Estimates, from a fitted model

# ML-estimated bulk modulus B [gigapascals]; ML-estimated melting point [K]; ML-estimated enthalpy of formation [eV atom⁻¹]
Cu1 Mo1 Zr1 is 159 1632 -0.13
Al1 In5 La1 is 56 1033 -0.35
Hf3As4 is 122 2091 -1.03
Br2 Mn1 O6 is 21.5 539 -0.43
La₃Mn₁.₈Zn₀.₂O₆.₉₅ is 132 1984 -3.17
RbGe2 is 26.0 912 -0.21
AlOF (aluminium oxyfluoride) is 156 1807 -3.73
Ge1 H6 Mn1 O6 is 64 745 -1.41
Ge1 Nb1 O5 Zn2 is 99 1428 -2.05
TaLa is 65 1651 0.11
S6FeBi2 is 43.3 1019 -0.34
NiCoP₀.₈₅As₀.₁₅ is 193 1340 -0.51
Ge2 Mg1 Ni1 O6 is 152 1828 -2.12
B1 Ca2 I1 N2 [P2₁/m, monoclinic] is 50.0 1500 -1.47
Al2CuS4 [Fd-3m] is 94 1405 -1.10
La₀.₂P₀.₈ is 52 1379 -0.79
LaNi4Ge12 is 110 1187 -0.30
Ba3 Br3 F5 S2 Yb2 is 48.1 1468 -3.31
Au1 Ni1 O2 [R3̄m, rhombohedral] is 172 1525 -0.76
Ca6 Mn6 O23 Si2 Zn1 is 135 1694 -2.64
Ba4 F2 O12 Pd1 Te4 is 48.3 1276 -2.16
KBi2Br7 [P-1] is 14.2 612 -0.99
Br1 Fe1 Te1 is 22.7 935 -0.44
Au1 Pd5 is 188 1621 -0.04